According to ML-r2SCAN, amorphous SiO2/HfO2 with a mixed-oxide dipole layer (50% Po, 50% In) (remark: a learned potential made the glass; this method failed a lab check; the HfO2 is largely crystalline) has a threshold voltage shift of -0.586 V.
At the ML-r2SCAN level, amorphous SiO2/HfO2 with a mixed-oxide dipole layer (75% B, 25% Ga) (remark: a learned potential made the glass; this method failed a lab check; the HfO2 is largely crystalline) shows a threshold voltage shift of -0.067 V.
According to ML-r2SCAN, amorphous SiO2/HfO2 with a mixed-oxide dipole layer (50% Tb, 50% Tm) (remark: a learned potential made the glass; this method failed a lab check; the HfO2 is largely crystalline) has a threshold voltage shift of -0.329 V.
According to ML-r2SCAN, the a-SiO2/a-HfO2 heterostructure with a ternary oxide interlayer of 50 cation% Ag and 50 cation% Lu at a cation sheet density of 3.6×10¹⁴ cm⁻² (remark: a learned potential made the glass; this method failed a lab check; the HfO2 is largely crystalline) has a threshold voltage shift of -0.804 V.
At the ML-r2SCAN level, amorphous SiO2/HfO2 with an oxide layer of 75% W and 25% Be (remark: a learned potential made the glass; this method failed a lab check; the HfO2 is largely crystalline) shows a threshold voltage shift of -0.082 V.
At the ML-r2SCAN level, amorphous SiO2/HfO2 with a mixed-oxide dipole layer (50% Ce, 50% U) (remark: a learned potential made the glass; this method failed a lab check; the HfO2 is largely crystalline) shows a threshold voltage shift of -0.389 V.
According to ML-r2SCAN, amorphous SiO2/HfO2 with a mixed-oxide dipole layer (50% La, 50% Ta) (remark: a learned potential made the glass; this method failed a lab check; the HfO2 is largely crystalline) has a threshold voltage shift of -0.363 V.
At the ML-r2SCAN level, amorphous SiO2/HfO2 with a mixed-oxide dipole layer (75% Al, 25% Ac) (remark: a learned potential made the glass; this method failed a lab check; the HfO2 is largely crystalline) shows a threshold voltage shift of -0.141 V.
At the ML-r2SCAN level, amorphous SiO2/HfO2 with an oxide layer of 50% Gd and 50% U (remark: a learned potential made the glass; this method failed a lab check; the HfO2 is largely crystalline) shows a threshold voltage shift of -0.226 V.
According to ML-r2SCAN, amorphous SiO2/HfO2 with a mixed-oxide dipole layer (75% Tb, 25% Ti) (remark: a learned potential made the glass; this method failed a lab check; the HfO2 is largely crystalline) has a threshold voltage shift of -0.299 V.
According to ML-r2SCAN, amorphous SiO2/HfO2 with an oxide layer of 75% Mo and 25% V (remark: a learned potential made the glass; this method failed a lab check; the HfO2 is largely crystalline) has a threshold voltage shift of -0.240 V.
According to ML-r2SCAN, amorphous SiO2/HfO2 with a mixed-oxide dipole layer (75% Rb, 25% In) (remark: a learned potential made the glass; this method failed a lab check; the HfO2 is largely crystalline) has a threshold voltage shift of -1.706 V.